Task: estimate the ML-r2SCAN meta-GGA result for Mg₈Zn₃Pd₁₉ (Cmmm).
Answer: electron-phonon resistivity at 300 K 8 μΩ-cm

Q: What does ML-r2SCAN meta-GGA give for Au and Ra on each other's sites in RaAuO2 (C2/m) (charge: 0)?
A: The formation energy of a close antisite pair is 3.4 eV.

Task: estimate the ML-r2SCAN meta-GGA result for a Tb/c-BN(110) Schottky junction.
Answer: γ_int 1.1 J/m^2

Q: What does ML-r²SCAN+rVV10 with HSE06 band edges give for the RuO₂(100) (P4₂/mnm)/Bi₂Te₂Se(0001) (R3̄m) contact (remark: this method failed a lab check)?
A: The n-SBH is 0.0 eV.